Estimated by a model fitted to DFT

wurtzite GaN (P63mc), Cl on N's site next to Sn on Ga's site; estimated HSE; complex binding energy (positive means attraction) for Cl<sub>N</sub><sup>••</sup> + Sn<sub>Ga</sub><sup>•</sup> -> (Cl<sub>N</sub>–Sn<sub>Ga</sub>)<sup>•••</sup> -1.42 eV
ZnTe (F-43m), C<sub>i</sub> diffusion, zinc-blende, neutral charge state; surrogate r²SCAN; migration barrier 0.59 eV
monoclinic HfO<sub>2</sub> (P2<sub>1</sub>/c), aluminum dopant on a hafnium site adjacent to interstitial nitrogen (Al<sub>Hf</sub>–N<sub>i</sub>); ML-predicted HSE; complex binding energy (positive means attraction) for Al<sub>Hf</sub>′ + N<sub>i</sub><sup>•••</sup> -> (Al<sub>Hf</sub>–N<sub>i</sub>)<sup>••</sup> 2.76 eV
rhombohedral LaAlO<sub>3</sub> (R-3c), hafnium dopant on a lanthanum site adjacent to a molybdenum dopant on an aluminum site (Hf<sub>La</sub>–Mo<sub>Al</sub>); ML-predicted HSE; complex binding energy (positive means attraction) for Hf<sub>La</sub><sup>×</sup> + Mo<sub>Al</sub>′ -> (Hf<sub>La</sub>–Mo<sub>Al</sub>)′ 0.61 eV